# Learned estimates of DFT results for known or invented materials (not calculations)

When cadmium telluride/CdSeTe (62.5% Te), pseudomorphic on Zn₀.₁₂₅Cd₀.₈₇₅Te(001) is calculated with ML-HSE06+SOC (remark: this method failed a lab check), the ΔEv (CdTe relative to CdSe₀.₃₇₅Te₀.₆₂₅) is 0.15 eV.

When the crystalline Nb₃ZrN₄–amorphous zirconia interface is calculated with ML-r²SCAN (remark: a learned potential made the glass), the unrelaxed W_sep is 2.32 J m-2.

When I4₁md niobium phosphide (101) on top of P-1 HZO(101) [baddeleyite (-101)] is calculated with ML-r2SCAN+rVV10 with HSE06 band edges (remark: this method failed a lab check), the electron Schottky barrier is 1.51 eV.

We ran ML-r2SCAN+U on Mn₄SnPtS₃O₁₈ (P2₁) (at a temperature of 300 K) and found that its κL (isotopically pure) is 1.44 W/m·K.

We ran ML-r²SCAN on the NiTi–amorphous zirconia interface, with 2 interfacial O atoms per nm² (remark: a learned potential made the glass; this method failed a lab check) and found that its effective work function (EWF) is 3.78 eV.

When the β-Ga₂O₃(-201)–Ti₃Ga interface is calculated with ML-r²SCAN, the interfacial energy is -2.96 J m-2.

We ran ML-r²SCAN on the Ga₃Nb–amorphous alumina interface, with 4.5 interfacial O atoms per nm² (remark: a learned potential made the glass) and found that its unrelaxed W_sep is 2.12 J m-2.

When amorphous B48Ni36P12C4 is calculated with ML-r²SCAN (remark: a learned potential made the glass), the mass density is 5.78 g cm⁻³.

When the AlGaN₂(000-1)–V₄As₃ interface is calculated with ML-r2SCAN with HSE06 band edges (remark: this method failed a lab check), the electron Schottky barrier is 1.95 eV.

When La₃Ni₂Rh₃ (C2/c) is calculated with ML-r²SCAN, the predicted band gap is 0.00 eV.

When FeMo(110) (Imma) is calculated with ML-r²SCAN, the work function Φ is 4.49 eV.

We ran ML-r²SCAN on ScZn on BeTe(110) and found that its interfacial energy is -0.34 J m-2.

We ran ML-r²SCAN on GdLu₃Zn₂Fe₆Ge₃(110) (Pnma) and found that its work function Φ is 3.59 eV.

When Fe₀.₅₆Ta₀.₁₉B₀.₁₃Ga₀.₁₂ metallic glass is calculated with ML-r²SCAN (remark: a learned potential made the glass; the modulus is about 15% above a fully relaxed glass's), the Young's modulus E is 151 GPa.

We ran ML-r²SCAN on a-SiO₂/(Dy,B)Ox/a-HfO₂ (Dy:B = 50:50 in the interlayer) (remark: a learned potential made the glass; this method failed a lab check; the HfO2 is largely crystalline) and found that its Vth shift is -0.261 V.

When the P–Zr exchange defect in Zr₃P (I-4) (charge: 0) is calculated with ML-r²SCAN, the formation energy of a close antisite pair is 3.52 eV.

When the Zr₃Al–amorphous hafnium oxide interface is calculated with ML-r²SCAN (remark: a learned potential made the glass; this method failed a lab check), the effective work function (EWF) is 3.50 eV.

When a-Si₀.₇₇Al₀.₁₄B₀.₀₉Ox is calculated with ML-r2SCAN with HSE06's shift (remark: a learned potential made the glass; this method failed a lab check), the predicted optical band gap Eg from the Tauc plot is 7.37 eV.

When Ag₄B₉Se₉(1-10) (P-1) is calculated with ML-r2SCAN+rVV10, the E_surf is 0.31 J m-2.

When AgSc₃S₄(0001) (R-3m) is calculated with ML-r2SCAN+rVV10, the work function Φ is 3.89 eV.

We ran ML-r²SCAN on the cadmium sulfide (10-10)–dinickel boride interface and found that its interfacial energy is 1.49 J m-2.

We ran ML-r2SCAN+rVV10 on Rb₃BaInO₄ (P1) and found that its compression modulus is 39.2 GPa.

When Ba₂(ClO₂)₄·7H₂O (C2/c) is calculated with ML-r2SCAN+rVV10, the compression modulus is 28.8 GPa.

When Nb solute in Pt at 550 K is calculated with ML-r²SCAN, the ΔG_seg at grain boundaries is -0.07 eV.